formula, space group, system, method, remark, result
Ta2Zn3Te4Os3Pd6 (11-20), R3m, -, ML-r2SCAN, -, vacuum work function 4.5 eV
HoMg (100)/AlInN2 (010) [wurtzite (10-10)], -, -, ML-r2SCAN+rVV10 with HSE06 band edges, this method failed a lab check; 4f levels left out, Φ_Bn 0.4 eV
Hf2S (0001) on ZnGeP2 (101), -, -, ML-r2SCAN+rVV10, this method failed a lab check, work of separation W_sep 3.2 J m-2
ordered Mg0.5Zn0.5 (100), Pm-3m, -, ML-r2SCAN, -, surface energy 0.9 J m-2
K2MgAu2, Immm, -, ML-r2SCAN+rVV10, -, estimated E_g 0.0 eV
ZnTe2O5, Pnma, -, ML-r2SCAN+U, -, m_e* 1.4 m_0
Mg3IrO5, P-42_1m, -, ML-r2SCAN, -, unscreened plasma frequency ω_p from the r²SCAN functional 1.4 eV
non-crystalline SiPSeS (atomic ratio Si:P:Se:S = 4:12:52:32), -, -, ML-r2SCAN+rVV10, a learned potential made the glass, formation energy E_f 0.0 eV per atom
Pd2CuAs (211), Fm-3m, -, ML-RPBE, -, CH3 adsorption energy (RPBE) 1.0 eV
Ba7SrFe8Sn7F46, P-1, -, ML-r2SCAN+U, -, hole effective mass 48 m_0
Sr3Ag3Zn, C2/m, "neutral Sr vacancy, Sr-rich", ML-r2SCAN, -, E_form 1.8 eV
CsCaHgCl5, C2/c, -, ML-r2SCAN+rVV10, -, m_e* 0.7 m_0
ZnBeSe2, P3m1, (11-20) surface, ML-r2SCAN+rVV10, -, E_vac − E_VBM 6.0 eV
Fd-3m La2Zr2O7(110) on P63/mmc InGaO3(0001), -, -, ML-r2SCAN+rVV10 with HSE06 band edges, -, E_v(La2Zr2O7) - E_v(InGaO3) 0.6 eV
Sr2CaCu8Pt, R-3m, -, ML-r2SCAN, -, bulk modulus B 83 GPa
MgSc2ZrO6, R3, "scandium vacancy diffusion, ion charge: 2, path: the easiest", ML-r2SCAN on a learned potential's paths, -, activation energy for migration 2.4 eV